- interface between crystalline W$_{3}$Nb and a-ZrO$_{2}$: ML-r²SCAN (remark: a learned potential made the glass) work per unit area to separate the interface without relaxation 3.30 J m-2
- glassy Hf$_{18}$Se$_{67}$H$_{15}$ (2.301 g/cm3): ML-r2SCAN+rVV10 (remark: a learned potential made the glass) formation energy per atom (E$_{form}$) -0.66 eV per atom
- 1L PdS$_{2}$ on a Sc(0001) electrode: ML-r2SCAN+rVV10 with HSE06 band edges (remark: this method failed a lab check) n-type Schottky barrier 1.25 eV
- Ba$_{0.5}$Ca$_{0.5}$Hf$_{0.25}$Ti$_{0.75}$O$_{3}$–KTa$_{0.75}$Nb$_{0.25}$O$_{3}$ heterointerface (substrate: PbSnO$_{3}$(001)): an ML model of a dielectric-dependent hybrid + SOC (remark: this method failed a lab check) valence band offset (Ba$_{0.5}$Ca$_{0.5}$Hf$_{0.25}$Ti$_{0.75}$O$_{3}$ relative to KTa$_{0.75}$Nb$_{0.25}$O$_{3}$) -0.01 eV
- tetragonal BaMoO$_{4}$(001)/rock-salt HoN(100) heterojunction, fit 2: ML-r2SCAN+rVV10 with HSE06 band edges (remark: 4f levels left out) valence band offset (BaMoO$_{4}$ relative to HoN) -4.08 eV
- K$_{2}$Zn(NH$_{2}$)$_{4}$ (space group P$\bar{1}$), (001) surface plane, from the bulk band edges: ML-HSE06 ionization energy 4.77 eV
- SeCdCl$_{4}$ (space group R$\bar{3}$m): ML-r2SCAN+rVV10 K$_{0}$ 19.7 GPa
- Hf2Pd on ZnO(000-1): ML-r2SCAN with HSE06 band edges (remark: this method failed a lab check) n-type Schottky barrier -0.11 eV